compound & symmetry & case & functional & remark & result \\
\hline
Al3In3AsPO14 & I2_12_12_1 & - & ML-hybrid DFT (HSE06) & - & ε_inf 3.4 \\
a-Al0.67Hf0.26Si0.07O0.666N0.666 & - & - & ML-r²SCAN+rVV10 & a learned potential made the glass & modulus of elasticity 179 GPa \\
Sr3NiO4 & Pmmm & - & ML-r²SCAN+U & - & effective hole mass 1.5 mₑ \\
ScSi(010) (Cmcm)/Sb2TeSe2(0001) (R3m) & - & - & ML-r²SCAN+rVV10 & this method failed a lab check & work of separation 1.0 J/m² \\
CoBrOF4(010) & Fdd2 & from the bulk band edges & ML-r²SCAN+U & - & ionisation energy 8.4 eV \\
TiMnC2 & P4/mmm & migration of the carbon vacancy, path: the easiest & ML-r²SCAN on a learned potential's paths & - & migration barrier 2.4 eV \\
YNiAuSi2 & I-4m2 & - & ML-DFT (r2SCAN) & - & rigidity modulus 66 GPa \\
amorphous 40.6Sc2O3·26.4Ta2O5·21.7Ga2O3·11.3PbO & - & - & ML-DFT (r2SCAN) & a learned potential made the glass & static k value 18 \\
C13H8Cl2N6O2 & P-1 & - & ML-r²SCAN+rVV10 & - & rigidity modulus 6 GPa \\
Pm-3m BaZrO3(100) on I-4 Cu2ZnSnS4(001), fit 3 & - & - & ML-r²SCAN+rVV10 with HSE06 band edges & - & valence band offset of BaZrO3 with respect to Cu2ZnSnS4 -1.6 eV \\
C12H20ClN5 & P2_1 & - & ML-r²SCAN+rVV10 & - & average electron effective mass 7 mₑ \\
magnesium scandium selenide & P2_1/c & at 300 K & ML-r²SCAN+rVV10 & - & k_L (no isotope scattering) 2.5 W m⁻¹ K⁻¹ \\